Pb2MoO6 (#2)
functional: ML-r2SCAN+U and HSE06
frequency of the strongest IR mode: 568 cm-1

Sr4SbAsO (#107)
functional: ML-r2SCAN+rVV10 and r2SCAN
frequency of the strongest IR mode: 323 cm-1

Ba2Ca3P4 (P21/c)
functional: ML-r2SCAN meta-GGA
frequency of the strongest IR mode: 221 cm-1

NbO(PO4) (niobium oxide phosphate) (#2)
functional: ML-r2SCAN meta-GGA
frequency of the strongest IR mode: 971 cm-1

Cu7PdO6 (#12)
functional: ML-r2SCAN+U and HSE06
frequency of the strongest IR mode: 544 cm-1

BaSiIrO6 (#163)
functional: ML-r2SCAN and HSE06
frequency of the strongest IR mode: 575 cm-1

Ba5Sr2Ge5O17 (#113)
functional: ML-r2SCAN and HSE06
frequency of the strongest IR mode: 710 cm-1

Li4TiO4 (lithium orthotitanate) (#2)
functional: ML-r2SCAN meta-GGA
frequency of the strongest IR mode: 694 cm-1

Cs2MnSnSe4 (#70)
functional: ML-r2SCAN+rVV10 and PBEsol+U
frequency of the strongest IR mode: 223 cm-1

Nd2Ti3O9 (Cm)
functional: ML-r2SCAN meta-GGA
frequency of the strongest IR mode: 206 cm-1

Sc3InSe6 (R3)
functional: ML-r2SCAN+rVV10 and r2SCAN
frequency of the strongest IR mode: 209 cm-1

Ag2ScBS4 (#82)
functional: ML-r2SCAN meta-GGA
frequency of the strongest IR mode: 578 cm-1